Properties predicted by machine learning for possibly hypothetical materials (not first-principles results):

formula & space group & system & functional & remark & result \\
\hline
NbRu(111) contact to MgCN$_{2}$(01$\bar{1}$2) & - & - & ML-r2SCAN+rVV10 with HSE06 band edges & this method failed a lab check & Schottky barrier height for electrons 1.90 eV \\
SiGe (Ge content 62.5%)–SiGe (Ge content 53.125%) heterointerface (substrate: GaAs(001)) & - & - & ML-HSE06+SOC & this method failed a lab check & VBM of Si$_{0.375}$Ge$_{0.625}$ relative to Si$_{0.46875}$Ge$_{0.53125}$ 0.06 eV \\
Y4ScAg & C2/c & (010) surface & ML-r2SCAN & - & work function φ 3.11 eV \\
IrTa$_{2}$O$_{5}$ & P1 & - & ML-r2SCAN+U & - & formation enthalpy -2.44 eV atom⁻¹ \\